A fitted model's guesses for known or invented materials (not first-principles results)

formula & symmetry & system & method & remark & result \\
\hline
SiOF$_{2}$ & C222$_{1}$, No. 20 & - & ML-r2SCAN+rVV10 & - & electron effective mass 0.62 m_e \\
La$_{5}$Co$_{5}$Sb$_{4}$As$_{6}$Rh$_{3}$ & P-1, No. 2 & - & ML-DFT-r2SCAN & - & bulk modulus 106 GPa \\
C$_{9}$H$_{15}$BN$_{8}$ & P-1, No. 2 & - & ML-DFT-r2SCAN & without LO-TO splitting & highest zone-center phonon 3326 cm-1 \\
Y2TaHfSi2 & P-4m2 & - & ML-DFT-PBEsol & - & resistivity at 300 K 40.3 μΩ cm \\
Li$_{5}$NaS$_{3}$ & Imm2, No. 44 & H$_\text{i}$ & an ML model of the study of a defect (r2SCAN+rVV10, against HSE06's band edges) & further charges may be stable & defect's formation energy in mid-gap, under the growth that favours it 1.92 eV \\
Rh$_{3}$In$_{2}$Si$_{5}$ & C222$_{1}$, No. 20 & - & ML-DFT-r2SCAN & - & formation energy -0.46 eV/atom \\
SbSmS$_{3}$ & P2$_{1}$/m, No. 11 & (001) slab, from the bulk band edges & ML-r2SCAN+rVV10 & 4f levels left out & ionization potential 5.64 eV \\
amorphous SiCaON (29 at.% Si, 14.9 at.% Ca, 22.4 at.% O and 33.6 at.% N) & - & - & ML-r2SCAN with HSE06's shift & a learned potential made the glass; this method failed a lab check & predicted Tauc gap 4.78 eV \\
amorphous Co71Ge29 oxide & - & - & ML-r2SCAN+rVV10 & a learned potential made the glass & formation energy -1.71 eV/atom \\
amorphous Lu73In18Cu9 oxide & - & - & ML-r2SCAN+rVV10 & a learned potential made the glass & Young's modulus 114 GPa \\
SrCa(O2)(OH)2 & P-1 & (011) surface & ML-DFT-r2SCAN & - & surface energy 0.39 J/m2 \\
SrYCuTe3 & Cmcm & (001) surface & ML-DFT-r2SCAN & - & ionization potential 4.85 eV \\